Estimated by a model fitted to DFT

Within ML-estimated r2SCAN+rVV10, In(101) with an YGa2(10-11) overlayer is found to have an interfacial work of separation of 1.5 J/m².
the PtCoO2(11−20)/Re(0001) interface was studied in ML-estimated r2SCAN+rVV10 (remark: this method has passed no lab check, and failed one on pairs that react), where its interfacial work of separation equals 3.16 J/m².